Estimates for ideal, clean interfaces

Cmcm BaPd(010) on Pnma CaTiO3(001) | surrogate r²SCAN+rVV10 (remark: this method failed a lab check: work of separation) | work of separation 0.8 J/m²
bcc Ta(110)/loellingite FeAs2(001) stack | surrogate r²SCAN+rVV10 (remark: this method failed a lab check: work of separation) | work of separation 3.91 J/m²
Pm-3m SrTl(110) on Fm-3m NaCl(100) | surrogate r²SCAN+rVV10 (remark: this method failed a lab check: work of separation) | work of separation 0.42 J/m²
Im-3m Cr(100) on Fm-3m Al(111) | surrogate r²SCAN+rVV10 | work of separation 3.19 J/m²